Surrogate-model predictions

3C-SiC, diffusion of Si-site Hf via Si vacancies, singly positive; estimated r2SCAN; migration barrier 5.57 eV